Properties predicted by machine learning for materials that may not exist:

Calculations on GaO5RaTa [P6_3, No. 173] with ML-r2SCAN shifted to the HSE06 gap yield a birefringence at long wavelengths of 0.033.

Calculations on CsH3Mn [Pmma, No. 51] with ML-r2SCAN shifted to the HSE06 gap yield a birefringence at long wavelengths of 0.145.

Calculations on CuF6Sr2 [Cmce, No. 64] with ML-r2SCAN shifted to the HSE06 gap yield a birefringence at long wavelengths of 0.0191.

Calculations on ZnH16C24N3O8 [P2_1, No. 4] with ML-r2SCAN+rVV10 shifted to the HSE06 gap yield a birefringence at long wavelengths of 0.35.